Predictions of a model fitted to DFT for known or invented materials

We ran ML-r2SCAN+rVV10 on a film of Re(0001) on SrTiO3(100), fit 2 (remark: this method failed a lab check) and found that its work of separation (WoS) is 2.03 J/m2. When a film of TiAl(001) on CuAlSe2(110) is calculated with ML-r2SCAN+rVV10 (remark: this method failed a lab check), the work of separation (WoS) is 2.62 J/m2. We ran ML-r2SCAN+rVV10 on I4/mmm Y2BiO2(001) on P63/mmc AuSn(10-11) (remark: this method failed a lab check) and found that its work of separation (WoS) is 2.42 J/m2. We ran ML-r2SCAN+rVV10 on a film of BaTe(100) on Sm2O2S(0001) (remark: this method failed a lab check) and found that its work of separation (WoS) is 0.49 J/m2. We ran ML-r2SCAN+rVV10 on a film of Sb(01-15) on Ba3GeO(010) (remark: this method failed a lab check) and found that its work of separation (WoS) is 0.79 J/m2. We ran ML-r2SCAN+rVV10 on a film of Sc3InN(100) on TiNiSn(110) (remark: this method failed a lab check) and found that its work of separation (WoS) is 2.70 J/m2. When Fm-3m SrF2(110) on Ibam SiSe2(010) is calculated with ML-r2SCAN+rVV10 (remark: this method failed a lab check), the work of separation (WoS) is 0.23 J/m2. We ran ML-r2SCAN+rVV10 on a film of body-centered cubic W(110) on CaCd2P2(0001) (remark: this method failed a lab check) and found that its work of separation (WoS) is 2.14 J/m2.